{"compound": "In0.25Al0.75P0.875Sb0.125/Ge on Ge(001)", "method": "ML-HSE06 + spin-orbit coupling", "remark": "this method failed a lab check", "CBO (Ge − In0.25Al0.75P0.875Sb0.125) [eV]": 0.07}